Estimated by a model fitted to DFT

Formula; Method; Work of interfacial separation [J/m²]
LaMg3(111)/sodium(111); ML-r2SCAN+rVV10; 0.8